Estimates for ideal, clean interfaces

Calculations on WN(10-12)/Zr3Te(100) with ML-r2SCAN+rVV10 yield a work of separation per unit area of 3.8 J/m². With ML-r2SCAN+rVV10, we obtain for TbN(100)/WO3(001) a work of separation per unit area of 1 J/m².